| compound | method | remark | Young's modulus of elasticity [GPa] |
|---|---|---|---|
| amorphous Fe71Au15Lu14 oxide | ML-r²SCAN+rVV10 | a learned potential made the glass | 92 |